Neural-network predictions for known or invented materials:

| formula | theory | φBn [eV] |
|---|---|---|
| Zn(0001) on MgCO3(10−14) (calcite structure) | ML-r2SCAN+rVV10 with HSE06 band edges | 2.54 |
| Ir(001) on SiC(110) (zinc blende structure) | ML-r2SCAN+rVV10 with HSE06 band edges | 0.91 |
| La(001) on LaInO3(001) (orthorhombic perovskite structure) | ML-r2SCAN+rVV10 with HSE06 band edges | 0.65 |
| Hf(0001) on LiCl(001) (rock salt structure) | ML-r2SCAN+rVV10 with HSE06 band edges | 3.02 |
| KMgF3(110) (cubic perovskite structure) with a Co(0001) overlayer | ML-r2SCAN+rVV10 with HSE06 band edges | 3.45 |
| KBr(001) (rock salt structure) with a TiN(001) overlayer | ML-r2SCAN+rVV10 with HSE06 band edges | 1.36 |
| In2O3(110) (bixbyite structure) with a Co(0001) overlayer | ML-r2SCAN+rVV10 with HSE06 band edges | -0.25 |
| AlPO4(10−12) (berlinite structure) with a V(110) overlayer | ML-r2SCAN+rVV10 with HSE06 band edges | 2.77 |
| LiCl(001) (rock salt structure) with a Cu(001) overlayer | ML-r2SCAN+rVV10 with HSE06 band edges | 3.75 |
| C(001) (diamond structure) with an In(101) overlayer | ML-r2SCAN+rVV10 with HSE06 band edges | 4.39 |
| Al2O3(100) (β-gallia structure) with a RuAl(110) overlayer | ML-r2SCAN+rVV10 with HSE06 band edges | 2.72 |
| CuAu(101) on Sc2Si2O7(110) (thortveitite structure) | ML-r2SCAN+rVV10 with HSE06 band edges | 2.22 |
| Pd(001) on B2O3(01−11) (trigonal boria structure) | ML-r2SCAN+rVV10 with HSE06 band edges | 3.62 |
| YPO4(100) (zircon structure) with a Fe(110) overlayer | ML-r2SCAN+rVV10 with HSE06 band edges | 3.46 |
| La-terminated La2SiO5(010) (X1 oxyorthosilicate structure) with a Ta(110) overlayer | ML-r2SCAN+rVV10 with HSE06 band edges | 1.79 |
| Sr-terminated SrHfO3(101) (orthorhombic perovskite structure) with a Pb(111) overlayer | ML-r2SCAN+rVV10 with HSE06 band edges | 2.82 |